# Learned estimates of DFT results (not calculations)

Calculations on a-Si₉Sb₇S₈₄ (at.%) with an ML model of a learned potential yield a mass per unit volume of 2.2 g cm⁻³.
With ML-r²SCAN+rVV10, we obtain for C2/m In2Ge2O7(111) on P63/m Si3N4(10-10) (remark: this method failed a lab check) an ideal work of separation of 2.6 J/m².
With ML-HSE06, we obtain for Li₃Sr₅Bi₃FeAl₄O₂₄ (P1) an estimated electronic band gap of 1.3 eV.
With ML-r²SCAN and r²SCAN+rVV10, we obtain for Mg₂HfSe₄ (Pca2₁) an electronic part of the relative permittivity (ε_el) of 7.2.